Approximate values from a learned model for real and hypothetical materials (not calculations)

We ran ML-r²SCAN+rVV10 on InTaO4(010) (wolframite structure) with a Zr(0001) overlayer (remark: this method failed a lab check) and found that its work of separation is 3.4 J/m^2.